Crystal & Space group & Functional & Remark & Result \\
\hline
MoB & Cmcm, no. 63 & ML-r2SCAN meta-GGA & - & mean linear CTE at 300 K 5.6 ppm/°C \\
non-crystalline 81.7TeO$_2$–10.1B$_2$O$_3$–8.3Y$_2$O$_3$ (mol%) & - & ML-r2SCAN+rVV10 & a learned potential made the glass & material density 5.13 g/cm3 \\
TiAl(101)/trigonal boria-structured B$_2$O$_3$(01−11) & - & ML-r2SCAN+rVV10 & this method failed a lab check & ideal work of separation (W$_{sep}$) 0.57 J m-2 \\
CsCoYS$_3$ & Pc, no. 7 & ML-r2SCAN+rVV10 & - & electron effective mass 5.5 m0 \\